According to ML-DFT-r2SCAN, Sr2InPt3Zn4 (space group P-4m2) has a root-mean-square Fermi velocity of 6.6 ×10⁵ m/s. At the ML-DFT-r2SCAN level, LaCo2GePt (space group P4/nmm) shows a root-mean-square Fermi velocity of 2.8 ×10⁵ m/s. At the ML-DFT-r2SCAN level, TiCe2N3 (space group Immm) shows a root-mean-square Fermi velocity of 2.0 ×10⁵ m/s. At the ML-DFT-r2SCAN level, Mo37CoMn28 (space group Fmm2) shows a root-mean-square Fermi velocity of 2.1 ×10⁵ m/s. According to ML-DFT-r2SCAN, Y3Ru2Ge7 (space group P63/mmc) has a root-mean-square Fermi velocity of 3.7 ×10⁵ m/s. At the ML-DFT-r2SCAN level, TaPdTb (space group I4mm) shows a root-mean-square Fermi velocity of 4.3 ×10⁵ m/s. According to ML-DFT-r2SCAN, PdPtY2 (space group P4/mmm) has a root-mean-square Fermi velocity of 7.6 ×10⁵ m/s. According to ML-DFT-r2SCAN, La2RhZn (space group P21/m) has a root-mean-square Fermi velocity of 3.7 ×10⁵ m/s. According to ML-DFT-r2SCAN, Co4Os5Pt6 (space group R-3m) has a root-mean-square Fermi velocity of 3.4 ×10⁵ m/s. At the ML-DFT-r2SCAN level, Ba8Sn3Ga2 (space group Cmmm) shows a root-mean-square Fermi velocity of 2.6 ×10⁵ m/s. According to ML-DFT-r2SCAN, Cu3MgCa3 (space group Cmcm) has a root-mean-square Fermi velocity of 5.1 ×10⁵ m/s. According to ML-DFT-r2SCAN, PbPd2Nb (space group Fm-3m) has a root-mean-square Fermi velocity of 4.8 ×10⁵ m/s. According to ML-DFT-r2SCAN, Ag5Ca (space group Cmcm) has a root-mean-square Fermi velocity of 9 ×10⁵ m/s. At the ML-DFT-r2SCAN level, Zr6AsZn2 (space group P-62m) shows a root-mean-square Fermi velocity of 2.6 ×10⁵ m/s. At the ML-DFT-r2SCAN level, Zn8Pd2Mn3 (space group Cmmm) shows a root-mean-square Fermi velocity of 5.5 ×10⁵ m/s. At the ML-DFT-r2SCAN level, SnNbHfB (space group P-3m1) shows a root-mean-square Fermi velocity of 5.4 ×10⁵ m/s.